Estimates for ideal, clean interfaces

Crystal  Theory  Remark  Result
IrO2(101) [P42/mnm]/K2HgO2(110) [I4/mmm] stack  estimated r²SCAN+rVV10  this method failed a lab check: work of separation  work of separation (WoS) 1.4 J m⁻²
Ni3C(10-14) [R-3c]/AgI(110) [F-43m] stack  estimated r²SCAN+rVV10  this method failed a lab check: work of separation  work of separation (WoS) 1.7 J m⁻²
Fm-3m Pb(111) on Pca21 PtGeSe(010)  estimated r²SCAN+rVV10  this method failed a lab check: work of separation  work of separation (WoS) 0.9 J m⁻²
Re(0001) coating on rock salt-structured LiCl(110)  estimated r²SCAN+rVV10  this method failed a lab check: a work of adhesion's change between two substrates  interfacial cleavage energy 0.5 J m⁻²
Co(100) [Fm-3m]/HfB12(111) [Fm-3m] stack  estimated r²SCAN+rVV10  -  work of separation (WoS) 5.4 J m⁻²
Ir(111) coating on rock salt-structured LiF(110)  estimated r²SCAN+rVV10  this method failed a lab check: a work of adhesion's change between two substrates  interfacial cleavage energy 0.6 J m⁻²
Pnma NiGe(001) on R3m MoS2(0001)  estimated r²SCAN+rVV10  this method failed a lab check: work of separation  work of separation (WoS) 0.5 J m⁻²
LaPb3(111) [Pm-3m]/Ti2InN(0001) [P63/mmc] stack  estimated r²SCAN+rVV10  -  work of separation (WoS) 2.8 J m⁻²